# Machine-learning estimates (not simulated directly)

* trigonal La$_{2}$O$_{3}$(0001) on an orthorhombic CaZrO$_{3}$(001) substrate: ML-r²SCAN+rVV10 (remark: this method failed a lab check) separation work 1.8 J m-2
* Pt (space group Fm-3m), dilute Hf solute: ML-DFT-r2SCAN solution energy relative to the elemental solute -4.5 eV
* Sc$_{3}$Co$_{8}$Cu (space group R3m, #160): ML-DFT-PBEsol predicted E$_{g}$ 0.0 eV
* GaAs0.1875Sb0.8125/In0.1875Al0.625Ga0.1875As0.25Sb0.75 on In0.875Ga0.125As(001): ML-HSE06 + spin-orbit coupling (remark: this method failed a lab check) E$_{c}$(In$_{0.1875}$Al$_{0.625}$Ga$_{0.1875}$As$_{0.25}$Sb$_{0.75}$) - E$_{c}$(GaAs$_{0.1875}$Sb$_{0.8125}$) 0.5 eV
* BiAl7V8O32 (space group Cm): ML-r²SCANh formation energy from the elements -2.8 eV/atom
* Mg2Hf3PdPt2Al (space group Amm2): ML-DFT-r2SCAN ħω_p 3.4 eV
* amorphous 81.7SiO$_{2}$·13.6WO$_{3}$·2.6K$_{2}$O·2.1Al$_{2}$O$_{3}$: ML-r²SCAN+rVV10 (remark: a learned potential made the glass) ΔE$_{f}$ -2.8 eV/atom
* Pm-3m ScF3(110) on P-4m2 HgCdTe2(100) [zincblende (110)]: ML-r²SCAN+rVV10 with HSE06 band edges E$_{v}$(ScF$_{3}$) - E$_{v}$(HgCdTe$_{2}$) -5.9 eV
* amorphous Si70Ta30 oxynitride with 23% N: ML-DFT-HSE06 (remark: a learned potential made the glass) predicted band gap including tail states 3.5 eV
* amorphous SiO$_{2}$/HfO$_{2}$ with a mixed-oxide dipole layer (75% Th, 25% Ti): ML-DFT-r2SCAN (remark: a learned potential made the glass; this method failed a lab check; the HfO2 is largely crystalline) V$_{t}$ shift -0.30 V
* monoclinic BiS$_{2}$(10$\bar{1}$) on a hexagonal SrAgP(10$\bar{1}$0) substrate: ML-r²SCAN+rVV10 (remark: this method failed a lab check) separation work 0.9 J m-2
* Cu$_{2}$(AsO$_{4}$)Br (space group P2$_{1}$, #4): ML-DFT-HSE06 optical permittivity ε$_{opt}$ 3.9